| Formula | Space group | Case | Method | Remark | Result |
|---|---|---|---|---|---|
| ZrSn9Pt16 | F-43m | - | ML-r²SCAN | - | mean linear thermal expansion at 300 K 9.5 ppm/K |
| Ni alloyed with Sr (T = 800 K) | - | - | ML-r²SCAN | - | free energy of segregation to grain boundaries -2.17 eV |
| Li8SnO6 | R-3 | - | ML-r²SCAN | - | hole mass 3.06 m_e |
| crystalline NiIr/amorphous zirconia gate stack | - | - | ML-r²SCAN | a learned potential made the glass; this method failed a lab check | effective work function 4.80 eV |
| MoNi4/cadmium selenide (0001) Schottky contact | - | - | ML-r²SCAN | - | interface energy 1.09 J/m² |
| Mg5Ta2Sb2O15 | Pbca | - | ML-HSE06 | - | electronic permittivity 3.62 |
| I4/mmm CaO2(001) on I-43d Bi4Si3O12(100), fit 2 | - | - | ML-r2SCAN+rVV10 with HSE06 band edges | - | valence offset (film less substrate) 0.90 eV |
| hexagonal cadmium selenide (10-10)/gallium arsenide (100) heterojunction | - | - | ML-r2SCAN+rVV10 with HSE06 band edges | - | valence offset (film less substrate) -0.83 eV |
| In0.5Al0.125Ga0.375As0.125Sb0.875/In0.875Al0.125As0.125Sb0.875 on In0.5Al0.125Ga0.375As0.125Sb0.875(001) | - | - | ML-HSE06+SOC | this method failed a lab check | electron barrier from the first layer into the second 0.00 eV |
| Yb3GaO(310) surface | Pm-3m | - | ML-PBEsol | - | surface energy 1.21 J/m2 |
| BiBO3 (bismuth orthoborate) | Pna21 | (120)-oriented surface | ML-r²SCAN | - | ionization potential 5.94 eV |
| Ra2Be2O(BO3)2 | P-6c2 | - | ML-r²SCAN | - | electron effective mass 0.50 m_e |
| amorphous Al–Ba–P–Si–O (19 at.% Al, 7.6 at.% Ba, 6.5 at.% P, 4.9 at.% Si and 62 at.% O) | - | - | ML-r2SCAN+rVV10 | a learned potential made the glass | Young's modulus 67 GPa |
| amorphous B52C41N7 at 2.525 g/cm³ | - | - | ML-r2SCAN+rVV10 | a learned potential made the glass | Young's modulus 340 GPa |
| AlSb (aluminium antimonide) | F-43m | Ge_{Sb} center | ML-r2SCAN with HSE06 band edges | further charges may be stable | transition level above valence band (0/-1) 0.10 eV |
| AlZn5CdAsSe6 | R3m | Ni_{Al} center | an ML model of the study of a defect (r2SCAN, against HSE06's band edges) | further charges may be stable | defect's formation energy in mid-gap, under the growth that favours it 1.02 eV |